{"compound": "Mg on GaAs(110)", "method": "ML-r2SCAN meta-GGA", "interfacial energy γ [J m-2]": -0.21}
{"compound": "Al0.61Y0.21Ta0.12Si0.06O1.65 glass", "method": "an ML model of a learned potential", "mass density [g/cm³]": 4.25}
{"compound": "(100) In15IrB8P8 surface", "space_group": "C2", "method": "ML-r2SCAN meta-GGA", "γ_surf [J m-2]": 0.67}
{"compound": "Lu5Si3 on ZnO(0001)", "method": "ML-r2SCAN meta-GGA", "interfacial energy γ [J m-2]": -5.49}
{"compound": "ordered MoSe1.5S0.5", "space_group": "P3m1", "system": "one sulfur and one selenium atom with their lattice sites swapped, charge: 0", "method": "ML-r2SCAN+rVV10", "formation energy of a close antisite pair [eV]": -0.11}
{"compound": "Ti-Ta-Co compound TiTaCo", "space_group": "Fmmm", "method": "ML-r2SCAN meta-GGA", "estimated bandgap energy [eV]": 0.00}
{"compound": "barium copper oxide BaCu3O4", "space_group": "Pm-3n", "method": "ML-r2SCAN meta-GGA", "bulk elastic modulus [GPa]": 149}
{"compound": "TiN(001) on ZrSi2(001) (C49 structure)", "method": "ML-r2SCAN+rVV10", "remark": "this method failed a lab check", "W_sep [J m-2]": 1.61}
{"compound": "amorphous Sb38S20Te42", "method": "ML-r2SCAN+rVV10", "remark": "a learned potential made the glass", "mass density [g/cm³]": 5.36}
{"compound": "amorphous Zr72Hf13Ir8Si7 oxynitride with 10% N", "method": "ML-r2SCAN+rVV10", "remark": "a learned potential made the glass", "formation energy [eV per atom]": -3.29}
{"compound": "Rh(001) on N-ended Ti3AlN(001) (antiperovskite structure)", "method": "ML-r2SCAN+rVV10", "remark": "this method failed a lab check", "W_sep [J m-2]": 4.87}
{"compound": "monolayer Bi2Se3 on Ru(0001)", "method": "ML-r2SCAN+rVV10 with HSE06 band edges", "remark": "this method failed a lab check", "Schottky barrier height for electrons [eV]": -0.78}
{"compound": "monolayer BiOCl on Os(0001)", "method": "ML-r2SCAN+rVV10 with HSE06 band edges", "remark": "this method failed a lab check", "Schottky barrier height for electrons [eV]": -0.11}
{"compound": "Li2Zn8O9", "space_group": "R-3m", "method": "ML-r2SCAN meta-GGA", "enthalpy of formation [eV per atom]": -1.65}
{"compound": "barium calcium oxide Ba3Ca4O7", "space_group": "R-3m", "method": "ML-HSE06 hybrid DFT", "ε_s": 27.5}
{"compound": "thulium sulfide Tm26S33", "space_group": "Cm", "system": "S vacancy migration, ion charge: -2, path: the easiest", "method": "ML-HSE06 on a learned potential's paths", "E_m [eV]": 2.04}
{"compound": "scheelite-type BiAsO4", "system": "at T = 300 K", "method": "ML-r2SCAN meta-GGA", "k_L (no isotope scattering) [W m⁻¹ K⁻¹]": 2.59}
{"compound": "LaGeBi", "space_group": "Cmcm", "method": "ML-r2SCAN meta-GGA", "estimated bandgap energy [eV]": 0.00}
{"compound": "PdSb deposited on In2AsP(001)", "method": "ML-r2SCAN with HSE06 band edges", "remark": "this method failed a lab check", "Schottky barrier height for electrons [eV]": 0.04}
{"compound": "boron-nitrogen-hydrogen glass (37 at.% B, 31 at.% N and 32 at.% H, density 2.218 g/cm³)", "method": "ML-r2SCAN meta-GGA", "remark": "a learned potential made the glass", "static dielectric constant ε_0": 6.49}
{"compound": "Se0.73As0.1Ge0.1Sb0.07 glass", "method": "an ML model of a learned potential", "mass density [g/cm³]": 4.29}
{"compound": "Be2Y5Si8C10", "space_group": "P3m1", "method": "ML-r2SCAN meta-GGA", "bulk elastic modulus [GPa]": 165}
{"compound": "MgAg3Al2", "space_group": "P4/mmm", "system": "(201) surface", "method": "ML-DFT (PBEsol)", "γ_surf [J m-2]": 1.01}
{"compound": "BaSr2Ca6", "space_group": "P42/mnm", "method": "ML-r2SCAN meta-GGA", "electron-phonon resistivity at 300 K [uOhm cm]": 34.7}